Properties predicted by machine learning for possibly hypothetical materials (not calculations)

Mg3Rh12Pt [P4/mmm] by ML-r2SCAN meta-GGA => density of states at the Fermi level 1.07 per eV per atom